Surrogate-model predictions

{"formula": "cubic Sc3InN(110)/tetragonal Nb5Te4(110) stack", "xc": "ML-r2SCAN+rVV10", "work of separation (WoS) [J/m²]": 1.42}
{"formula": "cubic Nb(111)/orthorhombic AgCuS(001) stack", "xc": "ML-r2SCAN+rVV10", "remark": "this method failed a lab check: work of separation", "work of separation (WoS) [J/m²]": 3.56}
{"formula": "hexagonal Os(0001)/orthorhombic Ni3B(010) stack", "xc": "ML-r2SCAN+rVV10", "work of separation (WoS) [J/m²]": 5.35}
{"formula": "cubic Li3Sb(111)/cubic Na2Se(111) stack", "xc": "ML-r2SCAN+rVV10", "work of separation (WoS) [J/m²]": 0.67}
{"formula": "tetragonal NbIr(110)/rhombohedral Pd20Te7(11-20) stack", "xc": "ML-r2SCAN+rVV10", "work of separation (WoS) [J/m²]": 3.72}
{"formula": "Pt(001) on HfC(001) (rock salt structure)", "xc": "ML-r2SCAN+rVV10", "remark": "this method has passed no lab check, and failed one on pairs that react", "interfacial cleavage energy [J/m²]": 3.96}
{"formula": "Pm-3m NbO(100) on P3121 BiPO4(10-10)", "xc": "ML-r2SCAN+rVV10", "remark": "this method failed a lab check: work of separation", "work of separation (WoS) [J/m²]": 2.05}
{"formula": "hexagonal PbI2(0001) [4H polytype]/rhombohedral Sr2NI(0001) stack", "xc": "ML-r2SCAN+rVV10", "work of separation (WoS) [J/m²]": 0.14}
{"formula": "cubic InP(111)A/orthorhombic BaCu2Se2(101) stack", "xc": "ML-r2SCAN+rVV10", "work of separation (WoS) [J/m²]": 1.32}
{"formula": "cubic Th(111)/hexagonal NiSb(10-10) stack", "xc": "ML-r2SCAN+rVV10", "work of separation (WoS) [J/m²]": 2.51}
{"formula": "tetragonal Zr3Te(100)/cubic Ag(100) stack", "xc": "ML-r2SCAN+rVV10", "work of separation (WoS) [J/m²]": 2.03}
{"formula": "F-43m CuBr(110) on R-3m KBiS2(10-14)", "xc": "ML-r2SCAN+rVV10", "work of separation (WoS) [J/m²]": 0.4}
{"formula": "Hf-terminated SrHfO3(010) (orthorhombic perovskite structure)/CuAu(101) interface", "xc": "ML-r2SCAN+rVV10", "remark": "this method failed a lab check: a work of adhesion's change between two substrates", "interfacial cleavage energy [J/m²]": 1.11}
{"formula": "cubic TiRe(100)/cubic LaCd(110) stack", "xc": "ML-r2SCAN+rVV10", "work of separation (WoS) [J/m²]": 3.3}
{"formula": "trigonal V6C5(0001)/monoclinic ZnSiO3(100) stack", "xc": "ML-r2SCAN+rVV10", "remark": "this method failed a lab check: work of separation", "work of separation (WoS) [J/m²]": 1.17}
{"formula": "Sn-terminated CaSnO3(010) (orthorhombic perovskite structure)/Mo(110) interface", "xc": "ML-r2SCAN+rVV10", "remark": "this method failed a lab check: a work of adhesion's change between two substrates", "interfacial cleavage energy [J/m²]": 3.09}
{"formula": "hexagonal Ti2AlC(0001)/tetragonal MoO2(101) stack", "xc": "ML-r2SCAN+rVV10", "work of separation (WoS) [J/m²]": 4.24}
{"formula": "cubic SrPd2(111)/cubic BaNbO3(100) stack", "xc": "ML-r2SCAN+rVV10", "work of separation (WoS) [J/m²]": 1.42}
{"formula": "tetragonal PdHg(101)/trigonal Ag2F(10-10) stack", "xc": "ML-r2SCAN+rVV10", "work of separation (WoS) [J/m²]": 1.38}
{"formula": "cubic ZrRu(110)/hexagonal Mg(0001) stack", "xc": "ML-r2SCAN+rVV10", "work of separation (WoS) [J/m²]": 2.36}
{"formula": "cubic GaAs(111)B/rhombohedral RbLuSe2(0001) stack", "xc": "ML-r2SCAN+rVV10", "work of separation (WoS) [J/m²]": 0.54}
{"formula": "Pm-3m TlCl(110) on Pnma LaYO3(110)", "xc": "ML-r2SCAN+rVV10", "work of separation (WoS) [J/m²]": 0.88}
{"formula": "hexagonal Ti(0001)/TaN(10-10) (P-62m) stack", "xc": "ML-r2SCAN+rVV10", "work of separation (WoS) [J/m²]": 6.48}
{"formula": "tetragonal WSi2(101)/cubic Co2FeAl(100) stack", "xc": "ML-r2SCAN+rVV10", "work of separation (WoS) [J/m²]": 4.44}